compound, symmetry, system, method, remark, result
tungsten, Im3̄m, cobalt dissolved at low concentration, ML-r²SCAN, -, heat of solution from its element 1.19 eV
CaGa₂Ge₂, P3̄m1, -, ML-r²SCAN, -, mean linear thermal expansion at 300 K 13.9 ppm/K
Cd₃₂S₃₁, P4̄3m, -, ML-r²SCAN, -, estimated band gap 1.03 eV
"KNbO₃–KTaₓNb₁₋ₓO₃ (x = 0.75) heterointerface, pseudomorphic on SrTiO₃(001)", -, -, an ML model of a dielectric-dependent hybrid+SOC, this method failed a lab check, electron barrier from the first layer into the second 0.44 eV